Surrogate-model predictions (not first-principles results):

Task: estimate the ML-r2SCAN result for Ba₁₂La₁₈Hf₁₀Ge₂Pd₃ (P3m1, No. 156).
Answer: interband ε2 at 5 eV 3.97

Task: estimate the ML-r2SCAN result for InZr5S8 (C2/m).
Answer: interband ε2 at 5 eV 7.45

Task: estimate the ML-r2SCAN result for TaZrNi (Ima2).
Answer: interband ε2 at 5 eV 9.8

Q: What does ML-r2SCAN give for Ti7Mn2Si2CO6 (Fm-3m)?
A: The interband ε2 at 5 eV is 6.48.

Task: estimate the ML-r2SCAN result for InZn₅Sc₂ (Cmcm, No. 63).
Answer: interband ε2 at 5 eV 8.7

Q: What does ML-r2SCAN give for CuSmSb₂ (P4/nmm, No. 129)?
A: The interband ε2 at 5 eV is 8.43.

Task: estimate the ML-r2SCAN result for CuIr₃Th₂Ge₄ (P4̄m2, No. 115).
Answer: interband ε2 at 5 eV 9.7

Q: What does ML-r2SCAN give for VRh12Bi3 (P-6m2)?
A: The interband ε2 at 5 eV is 7.46.

Task: estimate the ML-r2SCAN result for Ir₃Zr₂Y (P4/mmm, No. 123).
Answer: interband ε2 at 5 eV 14.0

Q: What does ML-r2SCAN give for Ga₂ZnPtSr₂ (Ibam, No. 72)?
A: The interband ε2 at 5 eV is 4.95.

Q: What does ML-r2SCAN give for Pd3Au4Ga4 (Immm)?
A: The interband ε2 at 5 eV is 6.40.

Task: estimate the ML-r2SCAN result for Sn₄La₃Si₂ (C2/m, No. 12).
Answer: interband ε2 at 5 eV 7.94